| formula | space group | method | spectral reflectance R(λ) at 633 nm [%] |
|---|---|---|---|
| SrAgAu | Pnma | ML-r2SCAN | 56.3 |
| TiRe₃Ge₃Au₂ | P-62m | ML-r2SCAN | 52.9 |
| V₁₂MoCo₃ | P4/mmm | ML-r2SCAN | 65.6 |
| Hg₂NbF₆ | C2/m | ML-r2SCAN+rVV10 | 44.6 |